Machine-learning estimates, not calculations

estimated r2SCAN+rVV10 gives a LaSn3(110)/ZrTe3(001) junction an interface separation energy of 0.9 J/m2.
estimated r2SCAN+rVV10 predicts that a ZrSiS(001)/ScPd3(100) junction has an interface separation energy of 1.91 J/m2.
estimated r2SCAN+rVV10 predicts that a rhombohedral GeTe(11-20)/CeO2(111) junction has an interface separation energy of 0.73 J/m2.
estimated r2SCAN+rVV10 predicts that a Nb3Te4(10-10)/Fe(110) junction has an interface separation energy of 1.9 J/m2.
estimated r2SCAN+rVV10 predicts that the Al-terminated 211 MAX-structured Ti2AlC(0001)/Cd(0001) interface (remark: this method has passed no lab check, and failed one on pairs that react) has a work of interfacial separation per unit area of 1.39 J/m2.
estimated r2SCAN+rVV10 predicts that P6/mmm NbB2(0001) on Pm-3m TmMg(100) has an interface separation energy of 4.22 J/m2.
estimated r2SCAN+rVV10 gives P4mm PbTiO3(210) on F-43m CdSe(100) an interface separation energy of 0.76 J/m2.
estimated r2SCAN+rVV10 predicts that Fm-3m Ag(110) on Fd-3m PrPt2(110) has an interface separation energy of 2.32 J/m2.
estimated r2SCAN+rVV10 gives a Nb(100)/Sc2Te3(001) junction (remark: this method failed a lab check: work of separation) an interface separation energy of 1.63 J/m2.
estimated r2SCAN+rVV10 gives a MgTa2O6(100)/PbS(100) junction an interface separation energy of 0.35 J/m2.
estimated r2SCAN+rVV10 predicts that a Ca(100)/ThSe(100) junction has an interface separation energy of 0.75 J/m2.
estimated r2SCAN+rVV10 gives the C40-structured VSi2(0001)/NiAl(110) interface (remark: this method has passed no lab check, and failed one on pairs that react) a work of interfacial separation per unit area of 3.3 J/m2.
estimated r2SCAN+rVV10 gives Pm-3m NbIr3(111) on P6/mmm CoSn(0001) an interface separation energy of 5.2 J/m2.
estimated r2SCAN+rVV10 gives a Rh(111)/TiO2(112) [I41/amd] junction (remark: this method failed a lab check: work of separation) an interface separation energy of 1.05 J/m2.
estimated r2SCAN+rVV10 predicts that a GeF2(011)/BeAl2O4(010) junction has an interface separation energy of 1.31 J/m2.
estimated r2SCAN+rVV10 gives Imm2 Cu2SnTe3(101) on R-3m Th3N4(0001) (remark: this method failed a lab check: work of separation) an interface separation energy of 0.88 J/m2.
estimated r2SCAN+rVV10 gives a TaSi2(0001)/ScAl3(110) junction an interface separation energy of 3.1 J/m2.
estimated r2SCAN+rVV10 predicts that an Ag3AsS4(010)/LaNbO4(22-1) junction has an interface separation energy of 0.74 J/m2.
estimated r2SCAN+rVV10 predicts that an YSi(010)/CuAl(001) junction has an interface separation energy of 2.63 J/m2.
estimated r2SCAN+rVV10 gives a PdGa(111)/Bi(0001) junction an interface separation energy of 1.29 J/m2.
estimated r2SCAN+rVV10 gives a ZrSe3(001)/Y2O3(110) junction an interface separation energy of 0.53 J/m2.
estimated r2SCAN+rVV10 gives a TaRu(101)/GaSb(110) junction (remark: this method failed a lab check: work of separation) an interface separation energy of 2.29 J/m2.
estimated r2SCAN+rVV10 predicts that a ZrS3(001)/ZnGeN2(010) junction has an interface separation energy of 0.35 J/m2.
estimated r2SCAN+rVV10 predicts that an YSb(100)/Os(0001) junction has an interface separation energy of 2.56 J/m2.